Estimates, from a fitted model

Columns: ML-estimated band gap E_g [eV]; ML-estimated Debye temperature [K]; ML-estimated formation enthalpy [eV/atom]
Ag₄InPO₆ | 2.27 250 -1.3
Cu₂K₂Se₃O₁₂ | 2.73 280 -1.1
AlGd₄SbS₉ | 2.32 270 -1.8
Ga1.54In0.46Se3 | 2.29 220 -0.77
Zn2GaNaTe4 | 1.72 170 -0.62
YNb₀.₉Ta₀.₁O₄ | 4.59 480 -3.5
Re₃ScO₁₂ | 3.77 250 -2.0
RbCrSn14Se9S9 | 0.93 180 -0.51
SnS1.58Se0.42 | 1.90 220 -0.52
KAsS₂ | 2.23 190 -0.73
K₂Sn₀.₉₉Si₀.₀₁Se₃ | 2.19 160 -1.0
Te₀.₉Ir₀.₁O₂ (P4₁2₁2) | 2.38 240 -1.1
Cd₀.₅₆Zn₀.₅S₀.₄₄Se₀.₅ | 2.31 230 -0.8
Li₂In₂SiSe₄.₈O₁.₂ | 2.77 230 -1.2
Nb₃LiBa₂O₁₀ (P4/mmm) | 3.36 420 -3.0
Ag2GeFeSe4 | 1.26 190 -0.29
KFeBiO3 | 1.79 250 -1.5
Rb₂AsAgS₄ | 2.16 180 -0.73
Si₀.₈₉Zn₀.₁₁O₂ | 7.41 580 -3.0
Tm₂TeO₆ | 4.21 420 -2.9
Zn₀.₀₁Cd₀.₉₉S | 2.45 220 -0.78
RbTeI₂Cl | 1.58 120 -0.9
CsZn0.24W1.76O6 | 3.46 270 -2.3
CsSb0.03Se0.97 | 1.84 120 -1.1
InCsMo₂O₈ | 4.06 240 -2.1
Nd2TeS1.54O0.46 (P-3m1) | 2.15 240 -2.5
RbV(KS2)2 | 2.29 200 -1.3
YBrO | 5.78 260 -3.3
Ga₄Ge₀.₃Sn₀.₇Se₇ | 2.39 220 -0.69
Nb₂Sm₆CsHO₁₅ | 3.92 380 -3.3
Mg₃GeSe₂ | 1.92 340 -1.0
AlCaCsH₂OF₆ | 8.83 330 -3.1